* Li8Mn3Ti4O15 (space group Cm), at 300 K: ML-r²SCAN+U heat-carrier mean free path (median) 23.2 nm